Machine-learning estimates, not calculations

| Formula | Theory | Ideal work of separation [J m⁻²] |
|---|---|---|
| Hf(0001) on top of Y4C5(100) | estimated r²SCAN+rVV10 | 2.35 |
| AlGaN2(100) [wurtzite (11-20)] on top of CaZnF4(001) | estimated r²SCAN+rVV10 | 2.89 |